## tetragonal BaRh2GeAl (I4mm)
ML-r²SCAN results
resistivity–mean free path product (ρλ): 21 ×10⁻¹⁶ Ω m²

## tetragonal Zr3Al2Pd4RhAu2 (I-4)
ML-r²SCAN results
resistivity–mean free path product (ρλ): 19 ×10⁻¹⁶ Ω m²

## RhAu2Al8 (C2/m)
ML-r²SCAN results
resistivity–mean free path product (ρλ): 19 ×10⁻¹⁶ Ω m²

## rhombohedral Ba2PtGa (R3m)
ML-r²SCAN results
resistivity–mean free path product (ρλ): 25 ×10⁻¹⁶ Ω m²

## orthorhombic Ho3Pd4Al4 (Immm)
ML-r²SCAN results
resistivity–mean free path product (ρλ): 17 ×10⁻¹⁶ Ω m²

## orthorhombic Mg12Ga9Co2Ni9Rh (Pca2_1)
ML-r²SCAN results
resistivity–mean free path product (ρλ): 20 ×10⁻¹⁶ Ω m²

## tetragonal Hf2MoBi (P4/mmm)
ML-r²SCAN results
resistivity–mean free path product (ρλ): 15 ×10⁻¹⁶ Ω m²

## tetragonal Zr4PdCu3 (P4/mmm)
ML-r²SCAN results
resistivity–mean free path product (ρλ): 13 ×10⁻¹⁶ Ω m²

## cubic BaLaAuGa (F-43m)
ML-r²SCAN results
resistivity–mean free path product (ρλ): 15 ×10⁻¹⁶ Ω m²

## Ca2PdGa7 (P-4m2)
ML-r²SCAN results
resistivity–mean free path product (ρλ): 17 ×10⁻¹⁶ Ω m²

## tetragonal Sr2ScIr3As4 (P-4m2)
ML-r²SCAN results
resistivity–mean free path product (ρλ): 18 ×10⁻¹⁶ Ω m²

## RuAg15 (P-6m2)
ML-r²SCAN results
resistivity–mean free path product (ρλ): 15 ×10⁻¹⁶ Ω m²

## tetragonal BaMg2Si2 (I4/mmm)
ML-r²SCAN results
resistivity–mean free path product (ρλ): 63 ×10⁻¹⁶ Ω m²

## CrBe2B2 (I4/mmm)
ML-r²SCAN results
resistivity–mean free path product (ρλ): 18 ×10⁻¹⁶ Ω m²

## orthorhombic CaSc4AlZnCu2 (Cmmm)
ML-r²SCAN results
resistivity–mean free path product (ρλ): 21 ×10⁻¹⁶ Ω m²

## orthorhombic NbRhIr2 (Ama2)
ML-r²SCAN results
resistivity–mean free path product (ρλ): 13 ×10⁻¹⁶ Ω m²